Machine-learning estimates, not calculations

formula & theory & remark & work of separation [J/m^2] \\
\hline
AuBr(001) covered by SrNbO$_{3}$(010) & ML-estimated r2SCAN+rVV10 & this method failed a lab check: work of separation & 0.95 \\
PrH$_{2}$(110) covered by Zr$_{3}$Te(110) & ML-estimated r2SCAN+rVV10 & - & 2.05 \\
Cmcm CsCuO(110) on Fm-3m HfO2(111) & ML-estimated r2SCAN+rVV10 & - & 0.39 \\
Fm-3m Al(111) on R-3c RhF3(10-14) & ML-estimated r2SCAN+rVV10 & this method failed a lab check: work of separation & 3.89 \\